Surrogate-model predictions for real and hypothetical materials:

Crystal & Symmetry & System & Method & Remark & Result \\
\hline
Sn$_2$CuZn$_3$ intermetallic & P6$_3$/mmc, no. 194 & (10-12) slab & ML-r2SCAN & - & WF 4.31 eV \\
rhombohedral Al$_2$O$_3$ (0001) contacted by CsCl-type LiTl (110) & - & - & ML-r2SCAN+rVV10 with HSE06 band edges & this method failed a lab check & Schottky barrier height for electrons 3.73 eV \\
Ca1 O12 Te4 & P1, no. 1 & - & ML-r2SCAN+U & - & electron effective mass m* 0.81 mₑ \\
CaPtAl$_2$ intermetallic & Cmcm, no. 63 & (1 3 0) slab & ML-r2SCAN & - & γ$_{surf}$ 1.14 J/m2 \\
Ge1 Ir1 Se1 & P2$_1$, no. 4 & As at the Se position, at the chemical potential limit most favorable to the defect & ML-r2SCAN with HSE06 band edges & further charges may be stable & formation energy with the Fermi level at midgap 0.52 eV \\
Hf1 La1 N1 O2 & Cc, no. 9 & - & ML-HSE06 & - & estimated band gap 3.83 eV \\
Au5Ge2 & R-3m & - & ML-r2SCAN & - & rigidity modulus 13.2 GPa \\
Rh$_4$GaFe$_5$ intermetallic & P4/mmm, no. 123 & - & ML-r2SCAN & - & incompressibility 202 GPa \\
tetragonal ZnP$_2$ (001)/orthorhombic WO$_3$ (100) interface & - & - & ML-r2SCAN+rVV10 with HSE06 band edges & - & valence band offset (film relative to the substrate) 2.31 eV \\
bilayer NbMoAl$_4$ & - & - & ML-r2SCAN+rVV10 & this method failed a lab check & interlayer separation energy 0.386 J/m2 \\
Ac$_2$O$_3$ (actinium oxide) & C2/m, no. 12 & neutral O vacancy defect, O-rich & ML-r2SCAN & - & formation energy 6.53 eV \\
Sc4AsS4 & C2/m & - & ML-r2SCAN+rVV10 & - & bare plasma frequency ω$_{pl}$ 2.93 eV \\
Li$_2$CaHfCl$_8$ (lithium calcium hafnium chloride) & Aea2, no. 41 & - & ML-HSE06 & - & estimated band gap 5.02 eV \\
Cu2 Gd2 O1 P3 & I4, no. 79 & - & ML-r2SCAN & - & estimated band gap 0.00 eV \\
orthorhombic GeSe (100)/rock-salt CdO (100) interface & - & - & ML-r2SCAN+rVV10 with HSE06 band edges & - & valence band offset (film relative to the substrate) 1.38 eV \\
As4 Ca1 Cu1 O12 & C2/c, no. 15 & - & ML-r2SCAN & - & rigidity modulus 30.2 GPa \\
InSbS3 & Pnma & Se on Sb's site & ML-r2SCAN+rVV10 with HSE06 band edges & further charges may be stable & trap level E$_t$ − E$_v$ (+1/0) 1.16 eV \\
amorphous Al$_{0.53}$Si$_{0.47}$O$_{1.116}$N$_{0.413}$ & - & - & ML-r2SCAN & a learned potential made the glass & static relative permittivity 7.48 \\
cubic GaAs (110) on top of tetragonal HfO$_2$ (001) & - & - & ML-r2SCAN+rVV10 & this method failed a lab check & work of interfacial separation 0.58 J/m2 \\
Hf$_2$Pd on top of c-BN (001) & - & - & ML-r2SCAN & - & interfacial energy 2.34 J/m2 \\
Cs$_3$OsH$_7$ (cesium osmium hydride) & Fmm2, no. 42 & - & ML-HSE06 & - & estimated band gap 3.32 eV \\
Cd2 Se1 Te2 Zn1 & Cmc2$_1$, no. 36 & Cl at the Se position & ML-r2SCAN+rVV10 with HSE06 band edges & further charges may be stable & acceptor ionization energy (0/-1) 1.73 eV \\
rhombohedral MgAl$_2$Se$_4$ (0001) on top of tetragonal BaTe$_3$ (100) & - & - & ML-r2SCAN+rVV10 & this method failed a lab check & work of interfacial separation 0.15 J/m2 \\
ordered PtSe$_{0.5}$S$_{1.5}$ & C2/m, no. 12 & - & ML-r2SCAN+rVV10 & - & estimated band gap 0.99 eV \\
monolayer MoSSe (S side down) on Cd(10-10) & - & - & ML-r2SCAN+rVV10 & - & unrelaxed work of separation W$_{sep}$ 0.47 J/m2 \\
Sr$_2$PbVO$_6$ (strontium lead vanadium oxide) & P2$_1$/c, no. 14 & (1 1 0) slab, from the bulk band edges & ML-r2SCAN+U & - & VBM depth below vacuum 4.56 eV \\
InGaAs (In fraction 0.5625)–InAlAs (In fraction 0.4375) heterointerface on GaAs(001) & - & - & ML-HSE06 + SOC & this method failed a lab check & conduction band offset (second layer relative to the first layer) 0.61 eV \\
VAl$_5$ intermetallic & P6$_3$22, no. 182 & - & ML-PBEsol + SOC & - & bulk resistivity at room temperature 26.6 μΩ-cm \\
Cu1 Ge2 In1 P4(1 0 0) surface & I-4, no. 82 & - & ML-r2SCAN+rVV10 & - & γ$_{surf}$ 1.03 J/m2 \\
Hf1 O16 Pb2 Ti1 Zr4 & P2, no. 3 & - & ML-r2SCAN, quasi-harmonic to first order & - & α$_V$/3 at 300 K (r2SCAN) 5.9 ppm/°C \\
Yb$_{18}$Co$_2$Ni$_5$Pd$_{11}$ intermetallic & P2/m, no. 10 & - & ML-r2SCAN & - & formation energy per atom -0.56 eV per atom \\
rhombohedral MoS$_2$ (0001)/orthorhombic Sr$_2$Ge (100) interface & - & - & ML-r2SCAN+rVV10 with HSE06 band edges & - & valence band offset (film relative to the substrate) -0.92 eV \\